Rough figures, taken from calculations and perturbed at random.

For a system consisting of the marcasite-type NiSb₂ (101)/rhombohedral CuInO₂ (011̄2) interface (remark: this method failed a lab check: a barrier's change between two metals on one substrate), the approximate r2SCAN+rVV10 with HSE06 band edges hole barrier is about 0.63 eV.
The approximate r2SCAN with HSE06 band edges value of the hole barrier for F-terminated diamond (111) contacted by YPb₃ (remark: this method failed its lab check) is about 4.9 eV.
For Si (110) contacted by Zr₆FeAl₂ (remark: this method failed its lab check), the hole barrier at the approximate r2SCAN with HSE06 band edges level of theory is 1.1 eV.
Next is AlGaN₂ (101̄0) contacted by YRh (remark: this method failed its lab check), where approximate r2SCAN with HSE06 band edges puts the hole barrier at 2.32 eV.
The table lists the approximate r2SCAN with hybrid band edges hole barrier for amorphous Si0.6Al0.4O1.54N0.17 on 4H-SiC (remark: a learned potential made the glass) as 2.59 eV.
The entry for the graphite/monolayer HfS₂ junction (remark: this method failed a lab check: a barrier's change between two contacts, against spectra) records the approximate r2SCAN+rVV10 with HSE06 band edges hole barrier as about 1.7 eV.
When AlN (0001̄) contacted by Dy (remark: this method failed its lab check; 4f levels left out) is treated with approximate r2SCAN with HSE06 band edges, the hole barrier is 3.37 eV.
For the hole barrier of the cubic HoTl (110)/TiO₂ (110) (P4₂/mnm) interface (remark: this method failed a lab check: a barrier's change between two metals on one substrate; 4f levels left out), approximate r2SCAN+rVV10 with HSE06 band edges yields about 3.17 eV.
Estimated hole barrier for the cubic Sr₃SnO (110)/cubic InAs (110) interface (remark: this method failed a lab check: a barrier's change between two metals on one substrate) (approximate r2SCAN+rVV10 with HSE06 band edges): 1.27 eV.
Within approximate r2SCAN with HSE06 band edges, the hole barrier for β-Ga₂O₃ (010) contacted by TaRu (remark: this method failed its lab check) comes to 3.81 eV.
